ML estimates for real and hypothetical materials

Formula & Space group & Method & Electronic polarizability volume [Å³ per formula unit] \\
\hline
orthorhombic Cl4ORb6 & Fdd2, no. 43 & ML-r2SCAN and r2SCAN+rVV10 & 29 \\